Estimated by a model fitted to DFT

film of P41212 TeO2 (101) on Pnnm OsSb2 (110); ML-r²SCAN+rVV10; work of separation 0.5 J/m^2
Pb(001) on Ti-ended Ti2SnC(0001) (211 MAX structure); ML-r²SCAN+rVV10 (remark: this method has passed no lab check, and failed one on pairs that react); work of separation 2.52 J/m^2
P-43m Cu3NbS4(110) on Fm-3m Mg2Sn(110); ML-r²SCAN+rVV10; work of separation 0.82 J/m^2
film of Fm-3m PaN (100) on Pm-3m Ni3Si (111); ML-r²SCAN+rVV10; work of separation 3.07 J/m^2
Sr (001)/SrO-terminated SrTiO3 (001) stack; ML-r²SCAN+rVV10 (remark: this method failed a lab check: a work of adhesion's change between two substrates); work of separation 0.54 J/m^2
P4/mbm V3B2(110) on R-3m NaLuS2(10-14); ML-r²SCAN+rVV10 (remark: this method failed a lab check: work of separation); work of separation 1.74 J/m^2
film of Pm-3m PrB6 (111) on Pnnm NiSb2 (010); ML-r²SCAN+rVV10; work of separation 0.92 J/m^2
film of P4/mbm Nb3Si2 (111) on Cmcm CaAg (001); ML-r²SCAN+rVV10; work of separation 2.04 J/m^2
film of P-6m2 MoP (10-11) on Fm-3m Pt (111); ML-r²SCAN+rVV10; work of separation 4.19 J/m^2
Fm-3m Cu(110) on P-4m2 CdZnTe2(112) [zincblende (110)]; ML-r²SCAN+rVV10 (remark: this method failed a lab check: work of separation); work of separation 1.54 J/m^2
Sb (0001)/MoO3 (100) stack; ML-r²SCAN+rVV10 (remark: this method failed a lab check: a work of adhesion's change between two substrates); work of separation 0.42 J/m^2
film of Fm-3m LaMg3 (111) on P-3m1 La2O3 (0001); ML-r²SCAN+rVV10 (remark: this method failed a lab check: work of separation); work of separation 0.95 J/m^2
film of Cmcm Fe3Al2Si4 (010) on Pm-3m TbMg (100); ML-r²SCAN+rVV10; work of separation 3.22 J/m^2
film of R-3m CuInO2 (11-20) on Pm-3m SrTiO3 (110); ML-r²SCAN+rVV10; work of separation 1.06 J/m^2
film of Pm-3m VTc (111) on F-43m InP (111)A; ML-r²SCAN+rVV10 (remark: this method failed a lab check: work of separation); work of separation 3.38 J/m^2
film of Pm-3m TaIr3 (100) on P6/mmm SrPd5 (0001); ML-r²SCAN+rVV10; work of separation 5.49 J/m^2